Neural-network predictions for known or invented materials (not simulated directly).

Within ML-r2SCAN meta-GGA, Rb<sub>2</sub>NaGa<sub>7</sub>Al<sub>8</sub>F<sub>48</sub> (R-3m) is found to have a predicted E<sub>g</sub> of 7.02 eV.
Within ML-r²SCAN+rVV10, K<sub>7</sub>Np<sub>3</sub>Pa<sub>2</sub>Cu<sub>3</sub>S<sub>15</sub> (P-1) is found to have a hole effective mass m<sub>p</sub>* of 10.9 m_0.
Within ML-evGW0, the rubidium tantalum oxide Rb<sub>4</sub>Ta<sub>2</sub>O<sub>7</sub> (C2/m) is found to have a predicted E<sub>g</sub> of 6.81 eV.
Within ML-HSE06 hybrid DFT, CaZrTeO<sub>6</sub> (P312) is found to have a high-frequency dielectric constant of 3.36.
Within ML-r²SCAN+rVV10, In(101) on Y2Si2O7(111) (thortveitite structure) (remark: this method failed a lab check) is found to have a W<sub>sep</sub> of 0.50 J m⁻².
Within ML-r2SCAN meta-GGA, a (11-1)-oriented surface of intermetallic La<sub>2</sub>Rh<sub>3</sub>Cu<sub>7</sub> (P2/m) is found to have a vacuum work function of 3.71 eV.
monolayer antimonene on HfTe2 was studied in ML-r²SCAN+rVV10 with HSE06 band edges (remark: this method failed a lab check), where its electron Schottky barrier equals 1.39 eV.
Within ML-r²SCAN+rVV10 with HSE06 band edges, Ta<sub>3</sub>N<sub>5</sub> (110) (pseudobrookite structure) with a Ta (110) overlayer is found to have an electron Schottky barrier of 0.28 eV.
a film of Rb<sub>2</sub>ZnCl<sub>4</sub> (001) on NaCl (110) was studied in ML-r²SCAN+rVV10 (remark: this method failed a lab check), where its W<sub>sep</sub> equals 0.32 J m⁻².
A dilute Ba solute in Cu (Fm-3m) was studied in ML-r2SCAN meta-GGA, where its solution energy relative to the elemental solute equals 4.31 eV.
a film of In (101) on OsAl<sub>2</sub> (001) was studied in ML-r²SCAN+rVV10 (remark: this method failed a lab check), where its W<sub>sep</sub> equals 1.86 J m⁻².
Ni replacing Li (Ni<sub>Li</sub>) in sodium lithium scandium sulfide NaLi<sub>2</sub>Sc<sub>3</sub>S<sub>6</sub> (C2/m) was studied in ML-HSE06 hybrid DFT (remark: further charges may be stable), where its transition level ε(-/0) measured from the VBM equals 2.35 eV.